Properties predicted by machine learning for known or invented materials:

[ML-DFT-HSE06] orthorhombic Cs2 Te3 (No. 36), Ag interstitial (remark: further charges may be stable): (0/+) CTL above the VBM = 1.01 eV
[ML-r2SCAN+rVV10] Nb (110) on TiSi2 (001) (C54 structure) (remark: this method failed a lab check): interface separation energy = 4.31 J/m^2
[ML-DFT-r2SCAN] ScCoC3 (I4mm), (100) surface: vacuum work function = 3.78 eV
[ML-r2SCAN+rVV10 with HSE06 band edges] Au (110)/ML BiOCl junction (remark: this method failed a lab check): n-type Schottky barrier height = -0.09 eV
[ML-DFT-HSE06] monoclinic C12H8Ag2FeN8 (010) (No. 15), from the bulk band edges: ionisation energy = 6.14 eV
[ML-DFT-r2SCAN] monoclinic Ca1 Cr1 La1 O6 Ti1 (No. 7): mh* = 6.8 m0
[ML-r2SCAN+D3] amorphous Ge27Ga11S62 (remark: a learned potential made the glass): formation energy per atom = -0.38 eV atom⁻¹
[ML-r2SCAN on a learned potential's paths] orthorhombic Sn1 Zn3 (No. 63), Zn diffusing interstitially, path: the easiest: migration barrier Em = 0.07 eV
[ML-r2SCAN+rVV10 with HSE06 band edges] Re (0001) on Y2O3 (110) (bixbyite type): n-type Schottky barrier height = 2.15 eV
[ML-r2SCANh] orthorhombic Ba3 O4 Sn1 (No. 31): predicted Eg = 3.06 eV
[ML-r2SCAN+rVV10 with HSE06 band edges] rhombohedral Al4C3 (0001)/monoclinic AlWO4 (20-1) interface: ΔEv (Al4C3 relative to AlWO4) = 1.53 eV
[ML-DFT-r2SCAN] tetragonal Au1 F6 Na1 Pd1 (No. 102): conduction-band effective mass = 2.12 m0